# Estimates from a network trained on simulations for materials that may not exist (not calculations)

We ran ML-r2SCAN on PtGe₂Zn₈ (C2/m) and found that its reflectance at 650 nm is 63.8 %.
When HfZrGa6 (Pmm2) is calculated with ML-r2SCAN, the interband contribution to ε_2 at 3 eV is 23.6.
We ran ML-r2SCAN + spin-orbit coupling on CsSnGaO₃ (P2₁3) and found that its magnitude of the valence-band spin splitting is 2.34 meV.
We ran ML-r2SCAN shifted to the HSE06 gap on CsTl₂Y₃F₁₂ (R3̄m) and found that its predicted excess of the optical onset over the energy gap is 0.092 eV.